Values estimated by a neural network for possibly hypothetical materials.

With ML-r²SCAN with HSE06 band edges, we obtain for the InAs(110)/LuSi interface (remark: this method failed a lab check) a barrier height ΦBp of 0.77 eV.

Calculations on the Si(110)/HfMo₂ interface, with As segregation with ML-r²SCAN with HSE06 band edges (remark: this method failed a lab check) yield a barrier height ΦBp of 0.77 eV.

With ML-r²SCAN with HSE06 band edges, we obtain for the 6H-SiC(0001)/TiIr interface (remark: this method failed a lab check) a barrier height ΦBp of 1.86 eV.

Calculations on the In₂AsP(110)/Hf₂Pd interface with ML-r²SCAN with HSE06 band edges (remark: this method failed a lab check) yield a barrier height ΦBp of 0.90 eV.

With ML-r²SCAN with HSE06 band edges, we obtain for the β-Ga₂O₃(100)/TaV₂ interface (remark: this method failed a lab check) a barrier height ΦBp of 4.04 eV.

Calculations on the AlGaAs₂(001)/Sc₅Si₃ interface with ML-r²SCAN with HSE06 band edges (remark: this method failed a lab check) yield a barrier height ΦBp of 1.12 eV.

Calculations on the α-Ga₂O₃(0001)/MgGa₂ interface with ML-r²SCAN with HSE06 band edges (remark: this method failed a lab check) yield a barrier height ΦBp of 4.42 eV.

Calculations on the O-terminated diamond(111)/Be interface with ML-r²SCAN with HSE06 band edges (remark: this method failed a lab check) yield a barrier height ΦBp of 2.15 eV.

Calculations on the β-Ga₂O₃(100)/NbPt₂ interface with ML-r²SCAN with HSE06 band edges (remark: this method failed a lab check) yield a barrier height ΦBp of 3.64 eV.

Calculations on the c-BN(001)/Mo₂S₃ interface with ML-r²SCAN with HSE06 band edges (remark: this method failed a lab check) yield a barrier height ΦBp of 2.30 eV.

With ML-r²SCAN with HSE06 band edges, we obtain for the ZnO(000-1)/Ir interface (remark: this method failed a lab check) a barrier height ΦBp of 2.19 eV.

With ML-r²SCAN with HSE06 band edges, we obtain for the GaN(10-10)/Ti₃Ga interface (remark: this method failed a lab check) a barrier height ΦBp of 2.55 eV.

With ML-r²SCAN with HSE06 band edges, we obtain for the Ge(100)/PdSn interface (remark: this method failed a lab check) a barrier height ΦBp of 0.02 eV.

With ML-r²SCAN with HSE06 band edges, we obtain for the 4H-SiC(0001)/LaTe interface (remark: this method failed a lab check) a barrier height ΦBp of 2.17 eV.

With ML-r²SCAN with HSE06 band edges, we obtain for the CdS(000-1)/ZrRu interface (remark: this method failed a lab check) a barrier height ΦBp of 1.93 eV.

With ML-r²SCAN with HSE06 band edges, we obtain for the AlP(001)/ZrPt₃ interface (remark: this method failed a lab check) a barrier height ΦBp of 1.56 eV.

Calculations on the 4H-SiC(000-1)/La₅Si₃ interface with ML-r²SCAN with HSE06 band edges (remark: this method failed a lab check) yield a barrier height ΦBp of 1.16 eV.

Calculations on the β-Ga₂O₃(-201)/HfMo₂ interface with ML-r²SCAN with HSE06 band edges (remark: this method failed a lab check) yield a barrier height ΦBp of 4.35 eV.

Calculations on the AlN(000-1)/Ti₂AlN interface with ML-r²SCAN with HSE06 band edges (remark: this method failed a lab check) yield a barrier height ΦBp of 4.25 eV.

With ML-r²SCAN with HSE06 band edges, we obtain for the Si(111)/ScSn₂ interface (remark: this method failed a lab check) a barrier height ΦBp of 0.90 eV.

Calculations on YCu5 on H-terminated diamond(110) with ML-r²SCAN with HSE06 band edges (remark: this method failed a lab check) yield a barrier height ΦBp of 0.99 eV.

Calculations on the GaN(0001)/Sc₃RuC₄ interface with ML-r²SCAN with HSE06 band edges (remark: this method failed a lab check) yield a barrier height ΦBp of 2.30 eV.

With ML-r²SCAN with HSE06 band edges, we obtain for the InP(110)/ScAl₃ interface (remark: this method failed a lab check) a barrier height ΦBp of 1.16 eV.

With ML-r²SCAN with HSE06 band edges, we obtain for TiC on diamond(001) (remark: this method failed a lab check) a barrier height ΦBp of 1.23 eV.